Machine-learning estimates, not calculations

Compound  Symmetry  System  Functional  E$_b$ for Re$_{Ga}$[+] + N$_{i}$[0] → (Re$_{Ga}$-N$_{i}$)[+] (energy cost of separating the pair) [eV]
wurtzite GaN  P63mc  Re on Ga's site next to interstitial N  ML-hybrid DFT (HSE06)  1.84